# Approximate values from a learned model for real and hypothetical materials (not simulated directly)

We ran ML-r2SCAN meta-GGA on Fe4TaB2 (Cmmm, no. 65) and found that its direction-averaged coefficient of linear thermal expansion (CLTE) at 300 K is 8 10⁻⁶/K.
We ran ML-r2SCAN meta-GGA on MgCuNi11 (C2/m) and found that its ΔHf is 0.0 eV per atom.
We ran ML-r2SCAN meta-GGA on LuYMgSnO6 (Pc) and found that its static dielectric constant ε0 is 17.
We ran ML-r2SCAN+rVV10 on monolayer BiOI contacted by 1T-TaS2 and found that its work of separation without relaxation is 0.2 J/m^2.
We ran ML-r2SCAN meta-GGA on AgCa2PO6 (P21/m, no. 11) and found that its hole effective mass is 2.5 mₑ.
When In3AgAs2S2 (P-4m2, no. 115) is calculated with ML-r2SCAN+rVV10, quasi-harmonic to first order, the mean linear thermal expansion coefficient at 300 K from r2SCAN is 4 10⁻⁶/K.
When Sb in the Cu matrix (T = 650 K) is calculated with ML-r2SCAN meta-GGA, the intergranular segregation free energy is -0.7 eV.
When Al15GeTe15 (010) (Pc, no. 7) is calculated with ML-r2SCAN meta-GGA, the ionization energy is 4.8 eV.
We ran ML-r2SCAN+rVV10 on amorphous Zn40H34N26 (mass density 2.210 g cm⁻³) (remark: a learned potential made the glass) and found that its formation energy per atom is -0.2 eV per atom.
We ran ML-r2SCAN meta-GGA on the (010) surface of Y15Co3Rh2 (Pnma) and found that its ΔE_HCOO* (r2SCAN) is -3.9 eV.
When the monoclinic ZnSiO3 (100)/cubic InSb (111)A interface is calculated with ML-r2SCAN+rVV10 with HSE06 band edges, the valence band offset of the film with respect to the substrate is -3.5 eV.
We ran ML-r2SCAN meta-GGA on Li4O5 (001) (I4/mmm, no. 139) and found that its ΔE_NH3* (r2SCAN) is -1.0 eV.
We ran ML-r2SCAN meta-GGA on amorphous Hf0.93Zr0.07O0.96N0.69 (remark: a learned potential made the glass) and found that its DC dielectric constant is 25.
We ran ML-r2SCAN with HSE06 band edges on an ErSi/N-terminated diamond (001) stack (remark: this method failed a lab check; 4f levels left out) and found that its electron barrier height is 3.4 eV.
When the (211) surface of HfCo2 (Fd-3m) is calculated with an ML model of the study of adsorption in HSE06 (starting from r2SCAN+rVV10's structures), the HSE06 ΔE_ads(O) is -2.6 eV.
We ran ML-HSE06 hybrid DFT on CdSe (P42/mnm) and found that its predicted energy band gap is 1.7 eV.
We ran ML-r2SCAN meta-GGA on NdAc7O8S4 (P21/m) and found that its shear elastic modulus is 39 GPa.
When Mn_Be in BeCN2 (I-4m2, no. 119) is calculated with ML-DD-RSH-CAM (remark: further charges may be stable), the (0/-) level relative to the valence band maximum is 4.7 eV.
When the interchange of one Pd atom and one Ti atom in PdTiSi (Pnma, no. 62) (charge: 0) is calculated with ML-r2SCAN meta-GGA, the total energy change on exchanging the positions of two nearby atoms is 2.2 eV.
When Zn2O3 (Cm, no. 8) is calculated with ML-r2SCAN+U+rVV10, the ΔHf is -1.1 eV per atom.
When Yb3Nb2Si6 (R-3m) is calculated with ML-r2SCAN meta-GGA, the bulk modulus B is 103 GPa.
When a Ti2Ga3/F-terminated diamond (001) stack is calculated with ML-r2SCAN with HSE06 band edges (remark: this method failed a lab check), the electron barrier height is 0.8 eV.
When a Sn0.03125Ge0.96875/Ge0.15625Si0.84375 heterostructure on Ge(110) is calculated with ML-HSE06 + SOC (remark: this method failed a lab check), the valence band offset of the first layer with respect to the second layer is 0.6 eV.
When CaNiPrAs2 (112) (P4/nmm, no. 129) is calculated with ML-RPBE, the DFT-RPBE CO adsorption energy is -1.4 eV.